Estimates, from a fitted model

# ML-estimated static dielectric constant; ML-estimated dielectric constant ε_∞
potassium lithium tungstate is 5.7 2.6
BiCsSO is 21.6 4.7
TmNiS3 is 17.8 11
CaPr₆Si₇PtO₂₆ is 11.0 3.3
Nb₂FeBa₃O₉ is 38.5 4.9
Ca2TbSbO6 (Fm-3m) is 17.5 3.6
CaSi₂Er₂O₈ is 10.1 3.1
KSbW₂O₈ is 22.8 4.3